# Surrogate-model predictions for possibly hypothetical materials

At the ML-DFT-r2SCAN level, La8Y5Ru2Rh2 [Cmmm, No. 65] shows a stiffness matrix element C33 of 63 GPa.
According to ML-DFT-r2SCAN, Hf4As4IrRu3 [Pnma, No. 62] has a stiffness matrix element C33 of 319 GPa.
At the ML-DFT-r2SCAN level, YScSi3 [Cmcm, No. 63] shows a stiffness matrix element C33 of 200 GPa.
At the ML-r2SCAN+U level, Ni3TiBi2(AsO4)6 [P1] shows a stiffness matrix element C33 of 130 GPa.
According to ML-r2SCAN+rVV10, Y4IrTe2Se [P2/m, No. 10] has a stiffness matrix element C33 of 109 GPa.
According to ML-DFT-r2SCAN, Zr4Co3Rh2O3 [C2/m, No. 12] has a stiffness matrix element C33 of 280 GPa.
At the ML-DFT-r2SCAN level, PdRhZn4 [C2/m, No. 12] shows a stiffness matrix element C33 of 219 GPa.
According to ML-r2SCAN+U, Sr2Sb2FeAsO7 [Ima2, No. 46] has a stiffness matrix element C33 of 142 GPa.